ML estimates for materials that may not exist (not simulated directly)

compound  space group  functional  static k value
Mg2Zn3Cd2Ni3O12  C2/m  ML-r2SCAN and HSE06  11